Estimated by a model fitted to DFT

Li(110) bonded to C54-type TiSi2(111) by ML-predicted r2SCAN+rVV10 (remark: this method has passed no lab check, and failed one on pairs that react) -> work of separation 1.78 J/m²
FePt(001)/ZnIn2Te4(100) by ML-predicted r2SCAN+rVV10 (remark: this method failed a lab check: work of separation) -> work of separation 1.55 J/m²
R32 Ni3S2(10-11) on P212121 BeO2H2(001) by ML-predicted r2SCAN+rVV10 (remark: this method failed a lab check: work of separation) -> work of separation 0.38 J/m²
TiW(110) [bcc (110)]/GdScO3(100) by ML-predicted r2SCAN+rVV10 (remark: this method failed a lab check: work of separation) -> work of separation 2.59 J/m²
F-43m CdTe(110) on Pnma ThSe2(100) by ML-predicted r2SCAN+rVV10 -> work of separation 0.31 J/m²
P21/c Pd7Se2(10-1) on Fm-3m PbTe(100) by ML-predicted r2SCAN+rVV10 (remark: this method failed a lab check: work of separation) -> work of separation 1.35 J/m²
LaRu2(111)/BaPdS2(110) by ML-predicted r2SCAN+rVV10 (remark: this method failed a lab check: work of separation) -> work of separation 1.75 J/m²
Hf(0001)/PtAl(111) by ML-predicted r2SCAN+rVV10 -> work of separation 4.46 J/m²
TaTe4(110)/AlF3(10-14) by ML-predicted r2SCAN+rVV10 (remark: this method failed a lab check: work of separation) -> work of separation 0.44 J/m²
ZrNi3(10-10)/TiO2(101) (I41/amd) by ML-predicted r2SCAN+rVV10 (remark: this method failed a lab check: work of separation) -> work of separation 2.02 J/m²
Yb(111)/Ni3B(001) by ML-predicted r2SCAN+rVV10 -> work of separation 3.16 J/m²
Ru(10-11)/ZnFe2O4(100) by ML-predicted r2SCAN+rVV10 (remark: this method failed a lab check: work of separation) -> work of separation 2.23 J/m²